Estimates from a network trained on simulations for known or invented materials (not simulated directly).

When Sr3LaCo4O12 in #6 is calculated with ML-r²SCAN+U, the electron effective mass m* is 22.2 m₀.
When the (131) surface of Hf6C5 in C2/m is calculated with ML-RPBE, the adsorption energy of atomic oxygen at the GGA-RPBE level is -2.37 eV.
When PrZrCl7 in P21/c is calculated with ML-r²SCAN+rVV10, the electron effective mass m* is 7.3 m₀.
We ran ML-r2SCAN on LuYMgSnO6 in #146 (remark: without LO-TO splitting) and found that its highest-frequency Γ mode without LO–TO splitting is 660 cm⁻¹.